| Compound | Symmetry | Case | Functional | Remark | Result |
|---|---|---|---|---|---|
| amorphous AsTeS (atomic ratio As:Te:S = 4:66:30) | - | - | ML-r2SCAN+rVV10 | a learned potential made the glass | volumetric mass density 4.91 g/cm^3 |
| IrNb on amorphous ZrO2 with 7 O/nm² between them | - | - | ML-r2SCAN | a learned potential made the glass | unrelaxed W_ad 3.59 J m-2 |
| ZrSiTe–ML ZrS₃ interface | - | - | ML-r2SCAN+rVV10 | - | work per unit area to rigidly separate the interface 0.28 J m-2 |
| monoclinic Ta₅Cu₉Ag₆Te₅Se₁₅ | C2/c, #15 | Se vacancy (VSe), at the chemical potential limit most favorable to the defect | ML-r2SCAN with HSE06 band edges | further charges may be stable | formation energy ΔE_f with the Fermi level at the center of the bandgap 2.62 eV |
| trigonal Ba₃SnP₄S₁₃ | P-3m1, #164 | - | ML-r2SCAN+rVV10 | - | modulus of rigidity (G) 14.5 GPa |
| orthorhombic Rh₂ZnB | Cmcm, #63 | - | ML-r2SCAN | - | predicted bandgap 0.00 eV |
| orthorhombic Na₃YMg₂₈ | Pmmm, #47 | - | ML-r2SCAN | - | modulus of rigidity (G) 21.3 GPa |
| Mo₃Cd on a SiO₂ substrate | - | - | ML-r2SCAN | a learned potential made the glass | unrelaxed W_ad 0.56 J m-2 |
| bilayer AlCl2 | - | - | ML-r2SCAN+rVV10 | this method failed a lab check | reversible work of separation per unit interface area 0.146 J m-2 |
| (021)-oriented monoclinic K₂BaS₁₂O₁₂ surface | P2/c, #13 | from the bulk band edges | ML-r2SCAN | - | VBM depth below vacuum 6.21 eV |
| tetragonal Sc₅Ge₄ | P4₁2₁2, #92 | - | ML-PBEsol | - | modulus of rigidity (G) 51 GPa |
| (0001)-oriented trigonal OsIr₂ surface | P3₁12, #151 | - | ML-RPBE | - | O adsorption energy (RPBE) 0.59 eV |
| cubic I₃SnHf | Pm-3m, #221 | - | ML-r2SCAN, quasi-harmonic to first order | - | average linear CTE at 300 K (r2SCAN) 22.5 ppm/K |
| (131)-oriented orthorhombic Ni₂B₃ surface | Cmcm, #63 | - | ML-r2SCAN | - | workfunction 5.15 eV |
| (001)-oriented tetragonal RbInSe₂ surface | P-4m2, #115 | - | ML-r2SCAN | - | E_surf 0.30 J m-2 |
| triclinic La₁₇TmSb₆O₃₆ | P1, #1 | - | ML-r2SCANh | 4f levels left out | predicted bandgap 3.67 eV |
| rhombohedral Sc₇Sn₂O₁₅ | R-3m, #166 | Sc/O site exchange, charge: 0 | ML-r2SCAN | - | defect formation energy E_form of a closely spaced antisite pair 4.95 eV |
| tetragonal Mn₃FeCo₅Te₃ | I4/mmm, #139 | - | ML-r2SCAN | - | bulk modulus 59 GPa |
| Ag(100)–ML GeSe interface | - | - | ML-r2SCAN+rVV10 | - | work per unit area to rigidly separate the interface 0.91 J m-2 |
| trigonal CoInIO₆ | P-31c, #163 | - | ML-r2SCAN+U | - | modulus of rigidity (G) 62 GPa |
| γII-Li₂MnSiO₄ | - | diffusion of interstitial Mn, ion charge: 3, path: the easiest | ML-r2SCAN on a learned potential's paths | - | diffusion barrier 1.11 eV |
| La3Fe19Si6Rh2 | P63 | (10-10) surface | ML-r2SCAN | - | E_surf 1.80 J m-2 |
| monoclinic Sr₄Mg₃GeSe₉ | C2, #5 | - | ML-r2SCAN and r2SCAN+rVV10 | - | ε_s 13.8 |
| (001)-oriented monoclinic Ba₄PdP surface | C2/m, #12 | - | ML-r2SCAN+rVV10 | - | workfunction 2.62 eV |